Compound & Space group & System & Theory & Remark & Result \\
\hline
V₃Pt–AlN(0001̄) interface & - & - & ML-r²SCAN with HSE06 band edges & this method failed a lab check & n-type Schottky barrier 2.28 eV \\
amorphous Hf38In17Te45 & - & - & ML-r²SCAN+rVV10 & a learned potential made the glass & energy of formation ΔE_f -0.51 eV atom⁻¹ \\
MoSe₂(0001) with a MoO₃(100) overlayer, coincidence cell 2 & - & - & ML-r²SCAN+rVV10 & this method failed a lab check & ideal work of separation 0.29 J/m^2 \\
ZrAs₂ & P4/nmm, tetragonal & - & ML-r²SCAN & - & estimated bandgap 0.00 eV \\
CaAgSb & Pnma & As on Sb's site, in the growth that favours it most & ML-r²SCAN with HSE06 band edges & further charges may be stable & formation energy for E_F in the middle of the band gap 0.17 eV \\
Nd₃HoO₆ & R3̄, rhombohedral & - & ML-HSE & - & ion-clamped dielectric constant 3.66 \\
Bi(0001)/thortveitite-type Y₂Si₂O₇(111) & - & - & ML-r²SCAN+rVV10 with HSE06 band edges & - & n-type Schottky barrier 3.00 eV \\
HfO₂ with a largely disordered W₃Ba metal gate, with 7 O/nm² at the interface & - & - & ML-r²SCAN & a learned potential made the glass; this method failed a lab check & effective work function (EWF) 3.32 eV \\
Al₀.₇₅Ga₀.₂₅Sb/AlAs₀.₅Sb₀.₅ heterojunction, strained to InAs (001) & - & - & ML-HSE06 + SOC & this method failed a lab check & valence band discontinuity ΔE_v (positive if higher in the first layer) 0.34 eV \\
rhombohedral LaAlO₃(112̄0) with a SrO(100) overlayer & - & - & ML-r²SCAN+rVV10 & this method failed a lab check & ideal work of separation 0.76 J/m^2 \\
Ge3AsP & C2/m & (20-1) surface & ML-r²SCAN & - & ionization potential 4.83 eV \\
NaBi(SO₄)₂ & C2/c, monoclinic & - & ML-r²SCAN and HSE06 & - & ion-clamped dielectric constant 2.95 \\
CoSi₂–GaN(0001̄) interface & - & - & ML-r²SCAN with HSE06 band edges & this method failed a lab check & n-type Schottky barrier 0.04 eV \\
Dy₉Y₃Cu₂Ni₁₀ & Cmmm, orthorhombic & - & ML-r²SCAN & - & formation energy per atom -0.35 eV atom⁻¹ \\
BaY₂O₄ & Cmcm, orthorhombic & Ba_Y–Y_Ba double antisite, charge: 0 & ML-r²SCAN & - & total energy change on exchanging the positions of two nearby atoms 2.17 eV \\
K₂Mg₂PAs & P4mm, tetragonal & - & ML-r²SCAN+rVV10 & - & hole effective mass m_h* 0.90 m₀ \\
SrOsBr₆ & C2/c, monoclinic & - & ML-HSE & - & estimated bandgap 1.46 eV \\
LaO₂ & C2/m, monoclinic & - & ML-r²SCAN & - & shear modulus 49 GPa \\
a-Si-Sr-O (cation ratio Si:Sr = 78:22) & - & - & ML-r²SCAN & a learned potential made the glass & estimated electronic gap counting tail states 4.33 eV \\
Ir(111)/paratellurite-type TeO₂(101) & - & - & ML-r²SCAN+rVV10 with HSE06 band edges & - & n-type Schottky barrier 2.00 eV \\
Hf(101̄0) with a CuAl(001) overlayer & - & - & ML-r²SCAN+rVV10 & this method failed a lab check & ideal work of separation 3.89 J/m^2 \\
CrB₄(001) with a Sb₂Te₃(0001) overlayer, coincidence cell 3 & - & - & ML-r²SCAN+rVV10 & this method failed a lab check & ideal work of separation 1.15 J/m^2 \\
Pr2Co7B3 & P6/mmm & - & ML-r²SCAN & 4f levels left out & estimated bandgap 0.00 eV \\
Ca₆Os₅(101̄4) surface & R3̄, rhombohedral & - & ML-r²SCAN & - & ΔE_OOH* (r2SCAN) 1.15 eV \\